Machine-learning estimates

* Hg2CoO3 [Pmmn]: ML-HSE06 optical permittivity ε_opt 5.7
* KNa2InN2 [I4/mmm]: ML-HSE06 optical permittivity ε_opt 4.7
* Cs24Pr8GaSb15O48 [P3m1]: ML-r2SCAN r2SCAN electronic dielectric constant 3.4
* Be4HfN4 [R3m]: ML-r2SCAN optical permittivity ε_opt 5.9
* BaNdFe2O5 [P4/mmm]: ML-r²SCAN+U and HSE06 optical permittivity ε_opt 5.9
* SiAsSe3 [R-3]: ML-HSE06 optical permittivity ε_opt 7.9
* PmTaBr8 [P4/mmm]: ML-r2SCAN r2SCAN electronic dielectric constant 4.1
* LuZrF7 [P21]: ML-r2SCAN optical permittivity ε_opt 2.3
* Bi2CrSbS6 [P21/c]: ML-HSE06 optical permittivity ε_opt 11
* Zn2ScSbS6 [R3]: ML-HSE06 optical permittivity ε_opt 7.5
* As2OSeS [C2/m]: ML-HSE06+D3 optical permittivity ε_opt 9
* C8H8N4O2S [Cc]: ML-r2SCAN r2SCAN electronic dielectric constant 3.0
* Sc2Al2ZnGeSe9 [P-421c]: ML-HSE06 optical permittivity ε_opt 6.6
* BeZnP4 [P41]: ML-r2SCAN r2SCAN electronic dielectric constant 9
* Rb2NiWS4 [I-42d]: ML-HSE06 optical permittivity ε_opt 4.7
* Ra3GeO4 [C2/m]: ML-HSE06 optical permittivity ε_opt 4.1